Machine-learning estimates, not calculations

trigonal CaZn2P2(0001)/trigonal MgO2H2(0001) interface / ML-estimated r2SCAN+rVV10 / W_sep 0.33 J m-2
C11b TaNi2(001)/cubic ScN(100) interface / ML-estimated r2SCAN+rVV10 (remark: this method failed a lab check: work of separation) / W_sep 3.51 J m-2
P63/mmc C(0001) on C2/c Cu6Sn5(001) / ML-estimated r2SCAN+rVV10 / W_sep 0.39 J m-2
tetragonal Sr2Nb5O9(001)/MAX-phase Zr2InN(0001) interface / ML-estimated r2SCAN+rVV10 / W_sep 2.46 J m-2
Th3P4-type Th3Sb4(110)/cubic Rb3AuO(110) interface / ML-estimated r2SCAN+rVV10 / W_sep 1.08 J m-2
Im-3m Ir3Ge7(100) on Fd-3m MgRh2O4(100) / ML-estimated r2SCAN+rVV10 (remark: this method failed a lab check: work of separation) / W_sep 3.35 J m-2
I-4 Zr3Te(100) on Pbcm CaNb2O4(100) / ML-estimated r2SCAN+rVV10 (remark: this method failed a lab check: work of separation) / W_sep 1.89 J m-2
body-centered cubic Mo(110)/M'-type GdTaO4(010) interface / ML-estimated r2SCAN+rVV10 (remark: this method failed a lab check: work of separation) / W_sep 1.58 J m-2
orthorhombic Na2PtO2(001)/SnSe(010) [Cmcm] interface / ML-estimated r2SCAN+rVV10 / W_sep 0.48 J m-2
hexagonal HfB2(0001)/tetragonal Zr2Si(101) interface / ML-estimated r2SCAN+rVV10 / W_sep 4.78 J m-2
orthorhombic Fe3Al2Si4(001)/monoclinic Ir4Si5(001) interface / ML-estimated r2SCAN+rVV10 / W_sep 3.97 J m-2
Ag(001)/HfO2(001) (baddeleyite structure) interface / ML-estimated r2SCAN+rVV10 (remark: this method failed a lab check: a work of adhesion's change between two substrates) / W_sep 0.83 J m-2